Task: estimate the ML-r²SCAN+U result for SnHg2Mo3O12 (space group I4cm).
Answer: compression modulus 63 GPa

Task: estimate the ML-r²SCAN+rVV10 result for VSe2Br (space group P3121).
Answer: shear modulus G 12 GPa

Task: estimate the ML-r²SCAN+rVV10 with HSE06 band edges result for 1L BiOCl contacted by W(100) (remark: this method failed a lab check).
Answer: electron injection barrier -0.6 eV

Task: estimate the ML-r²SCAN+U+rVV10 result for triclinic Fr2NaGdInSbBr12 (space group P-1).
Answer: electron effective mass m* 2.7 mₑ